Estimates for ideal, clean interfaces

ML-estimated r2SCAN+rVV10 run on La (111) on a ZrO₂ (101) (tetragonal zirconia structure) substrate (remark: this method failed a lab check: a work of adhesion's change between two substrates) finished: W_sep = 1.47 J m⁻²
ML-estimated r2SCAN+rVV10 run on HfSi₂ (010) [Cmcm]/Cu₂ZnGeTe₄ (001) [I4̄] (remark: this method failed a lab check: work of separation) finished: W_sep = 2.1 J m⁻²
ML-estimated r2SCAN+rVV10 run on P4/mbm V3B2(201) on I41md NbP(101) finished: W_sep = 4.34 J m⁻²
ML-estimated r2SCAN+rVV10 run on Ti₆Ge₅ (110) [Ibam]/ZrNi₃ (0001) [P6₃/mmc] finished: W_sep = 3.76 J m⁻²
ML-estimated r2SCAN+rVV10 run on Ba₂Nb₅O₉ (001) [P4/mmm]/GaAs (100) [F4̄3m] (remark: this method failed a lab check: work of separation) finished: W_sep = 1.25 J m⁻²
ML-estimated r2SCAN+rVV10 run on Al (001) on a Ta-terminated TaN (101̄2) (tungsten carbide structure) substrate (remark: this method has passed no lab check, and failed one on pairs that react) finished: W_sep = 3.35 J m⁻²
ML-estimated r2SCAN+rVV10 run on Cu (100) [Fm3̄m]/AuZn (100) [Pm3̄m] finished: W_sep = 2.97 J m⁻²
ML-estimated r2SCAN+rVV10 run on I4/mmm Ba4Sb2O(001) on Pnma LaGaO3(100) finished: W_sep = 1.06 J m⁻²
ML-estimated r2SCAN+rVV10 run on C2/m Pt3Si(11-1) on Fddd TiSi2(111) finished: W_sep = 3.39 J m⁻²
ML-estimated r2SCAN+rVV10 run on ErMg (110) [Pm3̄m]/Cr (111) [Im3̄m] finished: W_sep = 2.79 J m⁻²
ML-estimated r2SCAN+rVV10 run on Fm-3m Ni(110) on 4H SiC(10-10) (remark: this method failed a lab check: work of separation) finished: W_sep = 3.72 J m⁻²
ML-estimated r2SCAN+rVV10 run on SiSe₂ (010) [Ibam]/CsF (100) [Fm3̄m] finished: W_sep = 0.17 J m⁻²
ML-estimated r2SCAN+rVV10 run on CoSn₂ (101) [I4/mcm]/MoSi₂ (001) [I4/mmm] finished: W_sep = 2.01 J m⁻²
ML-estimated r2SCAN+rVV10 run on P42/mnm IrO2(101) on P63/mmc Re(0001) finished: W_sep = 3.98 J m⁻²
ML-estimated r2SCAN+rVV10 run on Tc (0001) [P6₃/mmc]/Ti₃AlC₂ (0001) [P6₃/mmc] finished: W_sep = 5.07 J m⁻²
ML-estimated r2SCAN+rVV10 run on Pnma SrSnO3(001) on Fd-3m ZnAl2O4(110) finished: W_sep = 2.98 J m⁻²
ML-estimated r2SCAN+rVV10 run on AuSn (0001) [P6₃/mmc]/KErTe₂ (0001) [R3̄m] (remark: this method failed a lab check: work of separation) finished: W_sep = 0.66 J m⁻²
ML-estimated r2SCAN+rVV10 run on LiI (110) [Fm3̄m]/MgTe₂ (110) [Pa3̄] finished: W_sep = 0.41 J m⁻²
ML-estimated r2SCAN+rVV10 run on Fm-3m Co2MnSi(211) on Fd-3m SrPd2(100) finished: W_sep = 2.77 J m⁻²
ML-estimated r2SCAN+rVV10 run on Au (001) on a VC (110) (rock salt structure) substrate (remark: this method has passed no lab check, and failed one on pairs that react) finished: W_sep = 2.85 J m⁻²
ML-estimated r2SCAN+rVV10 run on PrH₂ (110) [Fm3̄m]/SnTe (110) [Fm3̄m] (remark: this method failed a lab check: work of separation) finished: W_sep = 1.08 J m⁻²
ML-estimated r2SCAN+rVV10 run on Cu₂O (110) [Pn3̄m]/Sr₃BiN (110) [Pm3̄m] finished: W_sep = 2.19 J m⁻²
ML-estimated r2SCAN+rVV10 run on Y (0001) on a NaTaO₃ (120) (orthorhombic perovskite structure) substrate (remark: this method failed a lab check: a work of adhesion's change between two substrates) finished: W_sep = 2.02 J m⁻²
ML-estimated r2SCAN+rVV10 run on Fm-3m TiN(100) on I4/mcm Ba3TiS5(001) (remark: this method failed a lab check: work of separation) finished: W_sep = 0.72 J m⁻²
ML-estimated r2SCAN+rVV10 run on I4/mmm NbPd3(101) on Im-3m Ra(110) finished: W_sep = 2.36 J m⁻²
ML-estimated r2SCAN+rVV10 run on SiC (111)B [F4̄3m]/KCl (100) [Fm3̄m] finished: W_sep = 0.51 J m⁻²
ML-estimated r2SCAN+rVV10 run on HfW₂ (100) [Fd3̄m]/Ir₂Si (001) [Pnma] finished: W_sep = 5.55 J m⁻²
ML-estimated r2SCAN+rVV10 run on Fm-3m LaMg3(111) on I-42d CuAlSe2(101) (remark: this method failed a lab check: work of separation) finished: W_sep = 1.45 J m⁻²
ML-estimated r2SCAN+rVV10 run on CoAl₂O₄ (111) [Fd3̄m]/ZnO (0001)A [P6₃mc] finished: W_sep = 1.71 J m⁻²
ML-estimated r2SCAN+rVV10 run on NiAl (110) [Pm3̄m]/LaPt₂ (100) [Fd3̄m] finished: W_sep = 2.88 J m⁻²
ML-estimated r2SCAN+rVV10 run on Im-3m W(110) on Pnma K2SO4(001) (remark: this method failed a lab check: work of separation) finished: W_sep = 0.44 J m⁻²
ML-estimated r2SCAN+rVV10 run on Mo (110) [Im3̄m]/KO (111) [Cmce] (remark: this method failed a lab check: work of separation) finished: W_sep = 0.46 J m⁻²